# Output of a DFT surrogate for materials that may not exist

According to ML-r2SCAN+rVV10, C9H13NO4 (Cc, #9) has an enthalpy of formation of -0.36 eV atom⁻¹. According to ML-r²SCAN, a Ho/4H-SiC (0001) stack has an energy per unit interface area of 0.67 J m⁻². At the ML-r²SCAN level, La2TiPtGe4 (Amm2) shows a shear elastic modulus of 45.6 GPa. According to ML-DD-r2SCANH with spin-orbit coupling, Ca8As5Cl (I-4, #82) has an estimated band-gap energy of 2.34 eV.